Machine-learning estimates, not calculations

3C-SiC (space group F-43m), Sn replacing a C atom beside a P atom occupying a Si site; surrogate HSE06; binding energy with the Fermi level at the valence band's top: -0.24 eV
θ-Al2O3, nearest-neighbor pair of a K_i interstitial and strontium replacing an aluminum atom; ML-estimated HSE06; binding energy for Sr_Al(0) + K_i(+1) → Sr_Al–K_i(+1): 0.44 eV
SiO2, F_i^+1, α-quartz; ML-estimated r2SCAN; migration energy: 1.18 eV
beta-Ga2O3, single Ga vacancy immediately neighbouring As occupying one O site; ML-predicted HSE06; energy lowering upon pairing, As_O(+4) + v_Ga(+1) → As_O–v_Ga(+5): 7.99 eV
HfZrO4 (space group Pc), N_O-S_O pair, an ordered alloy; surrogate HSE06; charge-neutral pair binding energy: 0.42 eV
rhombohedral LaAlO3, Lu on La's site next to a vacancy of Al; surrogate HSE06; stabilization energy of the pair in Lu_La(0) + v_Al(+2) → Lu_La–v_Al(+2): 0.13 eV
ZB GaAs, nearest-neighbour pair of one Ni atom in place of a host Ga atom and Ti substituting for Ga; surrogate HSE06; energy lowering upon pairing, Ni_Ga(-1) + Ti_Ga(0) → Ni_Ga–Ti_Ga(-1): 0.02 eV
ZrO2 (space group P42/nmc), -4 state of substitutional Sn on the Zr sublattice diffusing with a Zr vacancy, tetragonal; ML-estimated r2SCAN; migration barrier: 2.87 eV
silicon, 1NN complex of Cl at an interstitial site with Ge occupying one Si site; ML-predicted HSE06; fixed-charge binding energy for Ge_Si(0) + Cl_i(0) → Ge_Si–Cl_i(0): -0.05 eV
β-Si3N4, P on Si's site next to Sc on Si's site; ML-HSE06; binding energy in the neutral charge state: 5.1 eV
ZnS (space group F-43m), Ti migration by the interstitial mechanism, zinc-blende, charge 0; ML-predicted r2SCAN; hopping barrier for long-range diffusion: 1.2 eV
monoclinic HfO2, complex of a V_O vacancy and an extra, interstitial Ni atom; ML-HSE06; binding energy (positive if they attract) (v_O(+2) + Ni_i(+2) → v_O–Ni_i(+4)): -0.58 eV
bulk 2H-WS2, single La atom replacing W next to Hf at a site normally held by W; estimated HSE06 (remark: shallow levels aren't counted); depth of the 0/-1 level below the CBM: 1.32 eV
wurtzite AlN, first-neighbour pair formed by a vacant Al site and P on the N sublattice; estimated HSE06; E_B (neutral): 3.4 eV
zircon-type ZrSiO4, nearest-neighbor pair of Be replacing a Zr atom and Be on the Zr site; surrogate HSE06 (remark: shallow levels aren't counted); (-2/-4) level measured from the valence band maximum: 2.3 eV
zinc-blende InP (space group F-43m), Cd at a site normally held by In as a nearest neighbour of a single Ga atom replacing P; ML-estimated HSE06 (remark: shallow levels aren't counted); +3/+1 thermodynamic level (from VBM): 0.41 eV
bixbyite Y2O3, Nb_Y-Ni_Y complex; surrogate HSE06; reaction energy gain for Nb_Y(+2) + Ni_Y(-1) → Nb_Y–Ni_Y(+1): 0.86 eV
InGaZnO4, interstitial Mn carrying total charge 0, ordered crystalline; surrogate r2SCAN; kinetic barrier to long-range diffusion: 0.34 eV
wurtzite ZnO, complex of a Mg_Zn substitution and a P atom occupying an O site; ML-predicted HSE06; defect-pair binding energy for Mg_Zn(0) + P_O(+3) → Mg_Zn–P_O(+3): 0.06 eV
sphalerite-type CdTe, extra, interstitial Ni atom beside Ag substituting for Cd; ML-HSE06; binding energy (Fermi level at mid-gap): 0.29 eV
c-BN, P substituting for B with Cr at an interstitial site as its nearest neighbour; estimated HSE06; binding energy (positive if they attract) (P_B(0) + Cr_i(+1) → P_B–Cr_i(+1)): 2.25 eV
bulk 2H-MoS2, Ba at a site normally held by Mo in the first coordination shell of a single Sb atom replacing Mo; ML-HSE06 (remark: shallow levels aren't counted); thermodynamic -1/-2 level above the valence band: 0.91 eV
rock-salt MgO, N interstitial with Al on the Mg sublattice as its nearest neighbour; estimated HSE06; charge-conserving binding energy for Al_Mg(+1) + N_i(+3) → Al_Mg–N_i(+4): -0.74 eV
cubic BAs (space group F-43m), Hf on B's site next to Sr on B's site; ML-estimated HSE06 (remark: shallow levels aren't counted); (+2/+1) level measured from the valence band maximum: 0.27 eV